Provenance: each value below was estimated by a machine-learned model emulating the named method, and none was calculated or measured. Some random noise has been added.

For substitutional As on the Si site next to Cu occupying one Ge site in SiGe, ordered as zinc blende (the real alloy is random), the pair stabilization energy (energy saved by combining two neutral defects into a neutral complex) expected from ML-predicted HSE06 is 1.4 eV.
In this work, the dopant segregation energy (best interface site relative to the semiconductor interior, negative if the interface is preferred) for the Hf_i defect at the junction of TaPd2 and Ge(110) (remark: an idealized interface) at the ML-predicted r2SCAN level is -3.7 eV.
For RuAl(110) in contact with CaF2(110) (fluorite structure) across an interface containing S at a coverage of 0.58 ML (remark: this method failed a lab check: a work of adhesion's change between two substrates), the relaxed interfacial work of separation at the ML-predicted r2SCAN+rVV10 level of theory is 0.5 J/m².
Next is the Co interstitial adjacent to substitutional N on the O site in rutile TiO2, where ML-predicted HSE06 puts the defect binding energy (pair and separate parts all uncharged, positive means bound) at 3.0 eV.
Using ML-predicted HSE06, we find that the pair stabilization energy (energy saved by combining two neutral defects into a neutral complex) for a substitutional C atom next to interstitial Au in germanium is about 0.88 eV.
